Machine-learning estimates, not calculations

Task: estimate the ML-estimated r²SCAN+rVV10 result for orthorhombic SiSe2 (100) deposited on cubic CdSe (100).
Answer: work of separation 0.2 J/m²